Machine-learning estimates, not calculations

rock-salt MgO, Al on Mg's site next to interstitial Fe
functional: ML-predicted HSE06
remark: shallow levels aren't counted
energy of the +1/0 transition above the valence band top: 6.41 eV

hexagonal GaN, Li-on-Ga substitution adjacent to substitutional W on the Ga site
functional: ML-predicted HSE06
remark: shallow levels aren't counted
+2/+1 charge-state transition energy above the VBM: 0.01 eV

germanium, Te substituting for Ge and interstitial Ge on neighbouring sites
functional: ML-estimated HSE06
binding energy (positive if they attract) (Te_Ge(+2) + Ge_i(0) + 2 e⁻ → Te_Ge–Ge_i(0)): 0.57 eV

tetragonal SrTiO3 (space group I4/mcm), C substituting for Ti beside Be replacing a Sr atom
functional: ML-predicted HSE06
binding energy evaluated at the conduction band's bottom: 0.28 eV

SiC, Ni_C with a neighbouring V_C in charge state -2, 4H
functional: estimated HSE06
energy barrier for diffusion (excluding formation): 3.93 eV

β-Si3N4, C on Si's site next to Lu on Si's site
functional: ML-predicted HSE06
remark: shallow levels aren't counted
transition level below conduction band (+1/0): 5.29 eV

diamond cubic Si (space group Fd-3m), Se_Si-H_i complex
functional: surrogate HSE06
remark: shallow levels aren't counted
transition level above valence band (+1/0): 1.04 eV

Hf0.5Zr0.5O2 in hafnia's polar orthorhombic form, with Hf and Zr in alternate (001) planes, nearest-neighbor pair of substitutional Sc on the Hf sublattice and a Ca_Zr substitution
functional: ML-estimated HSE06
energy released by the reaction Ca_Zr(-2) + Sc_Hf(-1) → Ca_Zr–Sc_Hf(-3): -0.27 eV

TiO2, +2 state of Ti-site Ni with an adjacent Ti vacancy, rutile
functional: estimated HSE06
migration energy: 1.86 eV

LaAlO3, +3 state of In on interstitial sites, rhombohedral
functional: estimated r2SCAN
migration enthalpy: 1.26 eV

monoclinic HfO2, C interstitial carrying total charge 0
functional: ML-estimated r2SCAN
activation energy for migration: 2.23 eV

Al2O3 (space group C2/m), Mn migration by the vacancy mechanism, θ-phase, on Al's site, paired with a vacancy of Al, charge +1
functional: surrogate HSE06
migration barrier: 3.13 eV

hafnon, HfSiO4, C on O's site next to Cl on O's site
functional: estimated HSE06
remark: shallow levels aren't counted
0/-1 charge-state transition energy above the VBM: 3.41 eV

monoclinic ZrO2 (space group P21/c), Ta replacing a Zr atom next to substitutional Zn on the Zr sublattice
functional: ML-predicted HSE06
binding energy (positive if they attract) (Ta_Zr(+1) + Zn_Zr(-1) → Ta_Zr–Zn_Zr(0)): 0.39 eV

monoclinic Ga2O3, niobium in place of one gallium atom paired with substitutional yttrium on the gallium sublattice
functional: surrogate HSE06
energy released by the reaction Nb_Ga(0) + Y_Ga(0) → Nb_Ga–Y_Ga(0): 0.12 eV

quartz (SiO2) (space group P3221), single Ga atom replacing Si paired with one Ca atom in place of a host Si atom at nearest-neighbour distance
functional: ML-estimated HSE06
binding energy associated with Ca_Si(0) + Ga_Si(-1) → Ca_Si–Ga_Si(-1): 1.05 eV